Estimated by a model fitted to DFT

cubic Ni(100)/cubic Bi₂Ru₂O₇(111)
functional: ML-predicted r2SCAN+rVV10
work of separation: 2.6 J/m²

tetragonal TaNi₂(001)/tetragonal CuInS₂(110)
functional: ML-predicted r2SCAN+rVV10
remark: this method failed a lab check: work of separation
work of separation: 2.3 J/m²

cubic TaN(100)/cubic Ni(100)
functional: ML-predicted r2SCAN+rVV10
work of separation: 3.3 J/m²

Im-3m Mo(111) on P63mc MoN(11-20)
functional: ML-predicted r2SCAN+rVV10
work of separation: 4.3 J/m²

rhombohedral PtCoO₂(011̄2)/cubic Ti₃InN(100)
functional: ML-predicted r2SCAN+rVV10
work of separation: 3.8 J/m²